Compound & Functional & Remark & Result \\
\hline
melt-quenched amorphous Si0.53Sr0.47OxNy (N/(N+O) = 0.34) & ML-HSE06 hybrid DFT & a learned potential made the glass & estimated E_g including tail states 3.76 eV \\
amorphous Al44Si43Y8Sr5 oxide & ML-HSE06 hybrid DFT & a learned potential made the glass & estimated E_g including tail states 5.61 eV \\
melt-quenched amorphous Ga16S70Si14 & ML-HSE06 hybrid DFT & a learned potential made the glass & estimated band gap excluding tail states 2.73 eV \\
melt-quenched amorphous Si0.67Ta0.24La0.09OxNy (N/(N+O) = 0.11) & ML-r2SCAN meta-GGA & a learned potential made the glass & estimated E_g including tail states 3.12 eV \\
melt-quenched amorphous S67Sb17Se8Si8 & ML-HSE06 hybrid DFT & a learned potential made the glass & estimated band gap excluding tail states 2.28 eV \\
melt-quenched amorphous As9Ga63Se19Si9 & ML-HSE06 hybrid DFT & a learned potential made the glass & estimated band gap excluding tail states 1.92 eV \\
melt-quenched amorphous Si0.41Ti0.32Al0.27O1.865 & ML-r2SCAN meta-GGA & a learned potential made the glass & estimated E_g including tail states 3.07 eV \\
melt-quenched amorphous Si0.46Mg0.45Sc0.09O1.505 & ML-r2SCAN meta-GGA & a learned potential made the glass & estimated E_g including tail states 4.33 eV \\
melt-quenched amorphous Sb19Se72Si9 & ML-r2SCAN+D3 & a learned potential made the glass & estimated band gap excluding tail states 1.35 eV \\
melt-quenched amorphous La0.63Si0.34Ti0.03O1.685 & ML-r2SCAN meta-GGA & a learned potential made the glass & estimated E_g including tail states 4.16 eV \\
melt-quenched amorphous Ga7Ge16Se28Te49 & ML-r2SCAN+D3 & a learned potential made the glass & estimated band gap excluding tail states 1.11 eV \\
melt-quenched amorphous Ti0.54Si0.25Al0.17Sr0.04OxNy (N/(N+O) = 0.17) & ML-r2SCAN meta-GGA & a learned potential made the glass & estimated E_g including tail states 2.32 eV \\